Learned estimates of DFT results for real and hypothetical materials (not first-principles results).

We ran ML-r2SCAN with HSE06 band edges on Ti on the Ta site in VTa3Sb12O32 (P1, #1) (in the growth that favours it most) (remark: further charges may be stable) and found that its midgap formation energy is 0.2 eV.